Estimates, from a fitted model

Short answer: ML-estimated band gap energy of Cs2Sn0.97In0.04I5.96 is 1.09 electron volts. Short answer: ML-estimated melting point of La6Ti7SO26 is 2000 K. Short answer: ML-estimated volume per atom V₀ of LaSi1.7Ru0.3 is 21.5 Å³. Short answer: ML-estimated elastic constant C11 of Ta0.9Ti0.1 is 260 GPa. Short answer: ML-estimated a lattice parameter of CeGe3Ru (I4mm, no. 107) is 4.444 Å. Short answer: ML-estimated lattice part of the thermal conductivity of TmCoSb is 3.28 W/m·K. Short answer: ML-estimated θ_D of Cu7Au2 is 280 kelvin. Short answer: ML-estimated elastic constant c44 of Be1.95Zn0.05SiO4 is 90 GPa. Short answer: ML-estimated volume per atom V₀ of CaCeSi2S6F is 21.2 Å³. Short answer: ML-estimated band gap energy of Ce0.8NaNd0.2S3 is 1.61 electron volts. Short answer: ML-estimated bulk modulus of Ga0.9In0.1P (F-43m) is 81 GPa. Short answer: ML-estimated elastic constant C11 of Al0.96Zn0.04 is 130 GPa. Short answer: ML-estimated highest zone-center phonon frequency of SrLiVO4 is 28 THz. Short answer: ML-estimated formation enthalpy per atom of Dy3V7Pb2O24 is -2.59 eV/atom. Short answer: ML-estimated band gap energy of DyAs2I9 is 2.70 electron volts. Short answer: ML-estimated bulk modulus of CuCoNi is 163 GPa.